| Compound | Symmetry | System | Method | Remark | Result |
|---|---|---|---|---|---|
| La4CP | C2/c | - | ML-DFT (r2SCAN) | - | bare plasma frequency ω<sub>pl</sub> 1.81 eV |
| Fe<sub>10</sub>NiO<sub>16</sub>(110) slab | #221 | from the bulk band edges | ML-r2SCAN+U | - | ionization potential 6.23 eV |
| non-crystalline Si<sub>24.2</sub>Y<sub>12.7</sub>Al<sub>4.1</sub>O<sub>29.5</sub>N<sub>29.5</sub> | - | - | ML-r2SCAN+rVV10 | a learned potential made the glass | material density 3.73 g/cm³ |
| Ga<sub>3</sub>Ta<sub>5</sub>(113) slab | #123 | - | ML-r2SCAN+rVV10 | - | work function 4.37 eV |
| IrNi<sub>2</sub>Y<sub>3</sub> | #164 | - | ML-DFT (r2SCAN) | - | bare plasma frequency ω<sub>pl</sub> 4.66 eV |
| Mg2CdSeS2 | Cmc21 | interstitial Na | an ML model of the study of a defect (r2SCAN+rVV10, against HSE06's band edges) | further charges may be stable | ΔH<sub>f</sub> of the defect at E<sub>F</sub> = E<sub>VBM</sub> + E<sub>g</sub>/2 in its most favorable growth limit 0.21 eV |
| ZnTiSb2 | I-42d | Sb vacancy | ML-hybrid DFT (HSE06) | further charges may be stable | ε(+/0) − E<sub>v</sub> 0.42 eV |
| Ca<sub>2</sub>Cl<sub>5</sub>Rb | #63 | - | ML-r2SCAN+rVV10 | - | bulk modulus B<sub>0</sub> 22.6 GPa |
| GaRb<sub>2</sub>Sn<sub>4</sub>Tl | #9 | temperature: 300 | ML-DFT (r2SCAN) | - | average lattice thermal conductivity κ<sub>L</sub> at 300 K without isotope scattering (Boltzmann transport equation, r2SCAN) 0.62 W m-1 K-1 |
| Ba<sub>2</sub>GaKO<sub>4</sub> | #19 | - | ML-hybrid DFT (HSE06) | without LO-TO splitting | highest optical phonon frequency at Γ 659 cm-1 |
| NiCu on amorphous ZrO2 | - | - | ML-DFT (r2SCAN) | a learned potential made the glass; this method failed a lab check | gate electrode EWF 4.23 eV |
| K2AgO(NO3) | P21 | - | ML-hybrid DFT (HSE06) | - | estimated energy band gap 2.21 eV |
| film of tetragonal LuPO<sub>4</sub>(110) on monoclinic MoTe<sub>2</sub>(001) | - | - | ML-r2SCAN+rVV10 | this method failed a lab check | separation work 0.30 J/m^2 |
| CsW3Te3 | P63/m | - | ML-DFT (r2SCAN) | - | room-temperature resistivity 96 uOhm cm |
| C<sub>16</sub>Ce<sub>9</sub>Co<sub>4</sub>Li<sub>3</sub>(100) slab | #229 | - | ML-RPBE | - | adsorption energy of atomic hydrogen at the GGA-RPBE level -0.66 eV |
| CaGe<sub>4</sub>O<sub>12</sub>Y<sub>2</sub> | #67 | - | ML-GW (G0W0 from r2SCAN) | - | estimated energy band gap 6.26 eV |
| cubic RbCl(110) grown on cubic Cs<sub>2</sub>PbCl<sub>6</sub>(110) | - | - | ML-r2SCAN+rVV10 with HSE06 band edges | - | ΔE<sub>v</sub> (RbCl relative to Cs<sub>2</sub>PbCl<sub>6</sub>) 0.73 eV |
| CsSe<sub>4</sub>TlY<sub>2</sub> | #187 | neutral Se monovacancy, at the Se-rich extreme | ML-DFT (r2SCAN) | - | energy of formation 4.48 eV |
| Be<sub>3</sub>CuHfO<sub>5</sub>(11-20) slab | #156 | - | ML-DFT (r2SCAN) | - | ionization potential 3.69 eV |
| non-crystalline nickel-phosphorus-nitrogen (66 at.% Ni, 23 at.% P and 11 at.% N) | - | - | ML-DFT (r2SCAN) | a learned potential made the glass | material density 7.12 g/cm³ |
| CaMnSb<sub>2</sub> | #129 | - | ML-DFT-PBEsol | - | room-temperature resistivity 35.4 uOhm cm |
| film of tetragonal CuAlS<sub>2</sub>(101) on orthorhombic CaSnO<sub>3</sub>(001), coincidence cell 2 | - | - | ML-r2SCAN+rVV10 | this method failed a lab check | separation work 1.58 J/m^2 |
| Os(0001) on Ca-ended CaZrO3(010) (orthorhombic perovskite structure) | - | - | ML-r2SCAN+rVV10 with HSE06 band edges | - | n-type Schottky barrier height 2.13 eV |
| 1L-GaSe/Ag(111) | - | - | ML-r2SCAN+rVV10 with HSE06 band edges | this method failed a lab check | n-type Schottky barrier height 0.59 eV |